Estimated by a model fitted to DFT

surrogate r²SCAN+rVV10 gives V(110) with a Bi(01-12) overlayer a W_sep of 2.66 J/m2. surrogate r²SCAN+rVV10 predicts that P63/mmc Co(0001) on Fm-3m InTe(110) has a W_sep of 1.87 J/m2. surrogate r²SCAN+rVV10 gives MgGeP2(001) with a LiOH(001) overlayer a W_sep of 0.19 J/m2. surrogate r²SCAN+rVV10 predicts that Pt6Si5(001) with a Ti5Se4(100) overlayer has a W_sep of 1.34 J/m2. surrogate r²SCAN+rVV10 predicts that Pnnm CuSe2(101) on Im-3m Fe(100) has a W_sep of 2.97 J/m2. surrogate r²SCAN+rVV10 predicts that P-3m1 Er2O2Se(0001) on I4/mmm Ca4P2O(110) has a W_sep of 0.64 J/m2. surrogate r²SCAN+rVV10 gives ScGe(001) with a Ta2C(10-10) overlayer a W_sep of 3.54 J/m2. surrogate r²SCAN+rVV10 predicts that AlGaN2(100) [wurtzite (11-20)] with a TiGa3(001) overlayer (remark: this method failed a lab check: work of separation) has a W_sep of 2.89 J/m2.